1. Mn2 O7 P2 (Ima2): ML-DD-r²SCANH with spin-orbit coupling estimated band gap E_g 6.93 eV
2. As2 Cu4 Mg4 Se8 Si1 Sn1 (Pmm2): ML-r2SCAN bare plasma frequency ω_pl 1.41 eV
3. Os (0001)/pseudobrookite-structured Ta3N5 (110): ML-r²SCAN+rVV10 with HSE06 band edges n-type Schottky barrier 0.62 eV
4. monolayer GaTe on Pd(100): ML-r²SCAN+rVV10 with HSE06 band edges (remark: this method failed a lab check) n-type Schottky barrier 0.98 eV
5. interface between amorphous Zn0.6Ti0.4O1.4 and MoSe2 monolayer: ML-r²SCAN with hybrid band edges (remark: a learned potential made the glass; this method failed a lab check) conduction band offset (Zn0.6Ti0.4O1.4 minus MoSe2) 1.15 eV
6. a-Zr0.28Y0.27Hf0.25Si0.2O1.865: ML-r²SCAN+rVV10 (remark: a learned potential made the glass) ΔE_f -3.61 eV atom⁻¹
7. R32 Ni3S2 (10-11)/Cmcm BaCu4S3 (010) interface: ML-r²SCAN+rVV10 with HSE06 band edges (remark: this method failed a lab check) n-type Schottky barrier 0.44 eV
8. F-43m SiC(110) on Pnma Ca2Si(100): ML-r²SCAN+rVV10 (remark: this method failed a lab check) work of separation W_sep 1.73 J m⁻²